Surrogate-model predictions

hexagonal Ta2GaC (0001) deposited on tetragonal barium calcium tungstate (101); ML-estimated r2SCAN+rVV10 (remark: this method failed a lab check: work of separation); work of separation 0.97 J/m²
orthorhombic MgTe2O5 (001) deposited on tetragonal zirconia (001); ML-estimated r2SCAN+rVV10; work of separation 0.43 J/m²
cubic LaRh2 (110) deposited on monoclinic zirconium tritelluride (10-1); ML-estimated r2SCAN+rVV10; work of separation 2.28 J/m²
Pm-3m ScPd3(110) on P63/mmc Zn(0001); ML-estimated r2SCAN+rVV10; work of separation 3.02 J/m²
tetragonal CoPt (101) deposited on cubic potassium oxide (110); ML-estimated r2SCAN+rVV10 (remark: this method failed a lab check: work of separation); work of separation 0.88 J/m²
rhombohedral sodium lutetium sulfide (10-14) deposited on tetragonal lead titanate (100); ML-estimated r2SCAN+rVV10; work of separation 1.62 J/m²
cubic HoRh (111) deposited on orthorhombic Sr3Sn2O7 (100); ML-estimated r2SCAN+rVV10 (remark: this method failed a lab check: work of separation); work of separation 1.58 J/m²
Fm-3m Pb(100) on I4/mmm Pt2Si(101); ML-estimated r2SCAN+rVV10; work of separation 1.86 J/m²
P63/mmc K3Sb(0001) on P-3m1 BaMg2Sb2(0001); ML-estimated r2SCAN+rVV10; work of separation 0.55 J/m²
tungsten (100) (Im-3m) deposited on rhombohedral barium hexafluorotitanate (10-10); ML-estimated r2SCAN+rVV10 (remark: this method failed a lab check: work of separation); work of separation 1.07 J/m²
tetragonal manganese(II) fluoride (100) deposited on tetragonal copper indium diselenide (110); ML-estimated r2SCAN+rVV10; work of separation 0.39 J/m²
orthorhombic iron diselenide (001) deposited on tetragonal zirconia (001); ML-estimated r2SCAN+rVV10; work of separation 0.94 J/m²
cubic LaZn (100) deposited on tetragonal strontium hydride bromide (001); ML-estimated r2SCAN+rVV10 (remark: this method failed a lab check: work of separation); work of separation 0.4 J/m²
platinum (001)/tungsten monoboride (112); ML-estimated r2SCAN+rVV10 (remark: this method has passed no lab check, and failed one on pairs that react); work of separation 4.62 J/m²
hexagonal tungsten carbide (11-20) deposited on cubic molybdenum (110); ML-estimated r2SCAN+rVV10; work of separation 5.44 J/m²
beryllium (0001)/N-terminated ε-TaN-type tantalum nitride (11−21); ML-estimated r2SCAN+rVV10 (remark: this method has passed no lab check, and failed one on pairs that react); work of separation 2.71 J/m²
tetragonal Hf3Ge2 (100) deposited on cubic platinum (100); ML-estimated r2SCAN+rVV10; work of separation 5.61 J/m²
cubic YPt2 (110) deposited on cubic iron rhodium (100); ML-estimated r2SCAN+rVV10; work of separation 3.75 J/m²
P63/mmc Re(10-11) on P6/mmm LaCu2(0001); ML-estimated r2SCAN+rVV10; work of separation 3.89 J/m²
tetragonal chromium dioxide (100) deposited on trigonal tellurium (10-10); ML-estimated r2SCAN+rVV10 (remark: this method failed a lab check: work of separation); work of separation 0.58 J/m²
hexagonal zinc oxide (10-10) deposited on cubic boron phosphide (110); ML-estimated r2SCAN+rVV10; work of separation 1.3 J/m²
hexagonal ruthenium (10-11) deposited on tetragonal titanium aluminide (101); ML-estimated r2SCAN+rVV10; work of separation 5.66 J/m²
hexagonal yttrium disilicide (11-20) deposited on hexagonal tungsten carbide (10-10); ML-estimated r2SCAN+rVV10; work of separation 2.61 J/m²
rhombohedral KSmS2 (0001) deposited on tetragonal Ba2ZrO4 (001); ML-estimated r2SCAN+rVV10; work of separation 0.36 J/m²
CuAu(101) on TiN(110) (rock salt structure); ML-estimated r2SCAN+rVV10 (remark: this method has passed no lab check, and failed one on pairs that react); work of separation 2.59 J/m²
P6/mmm YSi2(11-20) on P-3m1 La2O2S(0001); ML-estimated r2SCAN+rVV10 (remark: this method failed a lab check: work of separation); work of separation 1.35 J/m²
cubic molybdenum (110) deposited on hexagonal titanium (10-10); ML-estimated r2SCAN+rVV10; work of separation 5.48 J/m²
hexagonal tungsten mononitride (10-12) deposited on orthorhombic Li2PdO2 (001); ML-estimated r2SCAN+rVV10 (remark: this method failed a lab check: work of separation); work of separation 1.74 J/m²
tetragonal chromium dioxide (101) deposited on monoclinic zinc metasilicate (100); ML-estimated r2SCAN+rVV10 (remark: this method failed a lab check: work of separation); work of separation 1.51 J/m²
cubic aluminum phosphide (110) deposited on tetragonal bismuth oxyiodide (001); ML-estimated r2SCAN+rVV10; work of separation 0.18 J/m²
I4/mmm KrF2(101) on R-3 ZnPdF6(01-12); ML-estimated r2SCAN+rVV10; work of separation 0.3 J/m²
Fm-3m VN(100) on Cc Cu2GeS3(010); ML-estimated r2SCAN+rVV10 (remark: this method failed a lab check: work of separation); work of separation 1.04 J/m²